Q: What does ML-r2SCAN+rVV10 give for amorphous Si41Al25Zr18Cu16 oxynitride with 33% N (remark: a learned potential made the glass)?
A: The Young's modulus of elasticity is 133 GPa.

Q: What does ML-r2SCAN meta-GGA give for Ca3Cu5In15Sr2 (Ibam, orthorhombic)?
A: The predicted energy gap is 0.00 eV.

Task: estimate the ML-r2SCAN meta-GGA result for the (1 1 1) face of LaO6SbSr2 (P21/c, monoclinic).
Answer: surface energy per unit area 1.06 J m⁻²

Task: estimate the ML-r2SCAN meta-GGA result for CdHg2S2Se (I-42m, tetragonal).
Answer: predicted energy gap 0.13 eV